Surrogate-model predictions

| Crystal | Space group | Case | Functional | Migration barrier [eV] |
|---|---|---|---|---|
| Ga2O3 | C2/m | W migration by the vacancy mechanism, β-phase, on Ga's site, paired with a vacancy of Ga, charge 0 | ML-hybrid DFT (HSE06) | 3.09 |
| TaN | P-6m2, No. 187 | Pd–vacancy pair moving on the N sublattice, WC-type | ML-estimated DFT (r2SCAN) | 4.76 |
| ZrO2 | P21/c | vanadium migration by the interstitial mechanism, monoclinic, charge +2 | ML-estimated hybrid DFT (HSE06) | 2.61 |
| YF3 | Pnma | Bi migration by the interstitial mechanism, orthorhombic, charge -1 | ML-predicted hybrid DFT (HSE06) | 0.75 |
| GaSb | F-43m | Hf migration by the vacancy mechanism, zinc-blende, on Ga's site, paired with a vacancy of Ga, charge -1 | surrogate DFT (r2SCAN) | 1.86 |
| MgO | Fm-3m, No. 225 | Na interstitial migration, rock-salt, q = +1 | ML-DFT (r2SCAN) | 1.29 |
| SiC | P6_3mc, No. 186 | Co interstitial migration, 4H, q = +2 | surrogate DFT (r2SCAN) | 2.36 |
| Cu2O | Pn-3m, No. 224 | Ge interstitial migration, cuprite, q = 0 | surrogate hybrid DFT (HSE06) | 0.61 |